C10H8Br2N2Pd in P2/c, no. 13
functional: ML-DFT-HSE06
predicted band gap: 3.0 eV

CaLa5W2O12Br5 in Fdd2
functional: ML-r²SCAN+rVV10
modulus of rigidity: 37 GPa